| Crystal | Functional | Remark | Result |
|---|---|---|---|
| junction between HgₓZn₁₋ₓTe (x = 0.375) and Hg₀.₃₇₅Mg₀.₆₂₅S₀.₄₃₇₅Te₀.₅₆₂₅, (001) orientation, at the in-plane lattice constant of In₀.₇₅Ga₀.₂₅Sb | ML-HSE06 with spin–orbit coupling | this method failed a lab check | VBO (Hg₀.₃₇₅Zn₀.₆₂₅Te relative to Hg₀.₃₇₅Mg₀.₆₂₅S₀.₄₃₇₅Te₀.₅₆₂₅) 0.56 eV |
| junction between Al₀.₂₅Ga₀.₇₅As₀.₉₃₇₅P₀.₀₆₂₅ and GaP₁₋ₓSbₓ (x = 0.375), (001) orientation, at the in-plane lattice constant of InP | ML-HSE06 with spin–orbit coupling | this method failed a lab check | VBO (Al₀.₂₅Ga₀.₇₅As₀.₉₃₇₅P₀.₀₆₂₅ relative to GaP₀.₆₂₅Sb₀.₃₇₅) -0.27 eV |